{"compound": "LaAuI", "space_group": "P3̄m1, No. 164", "method": "ML-r2SCAN+rVV10", "estimated band gap [eV]": 0.00}
{"compound": "La₈As₁₆Pd₃RuRh₁₂", "space_group": "Cm, No. 8", "method": "ML-r2SCAN", "estimated band gap [eV]": 0.00}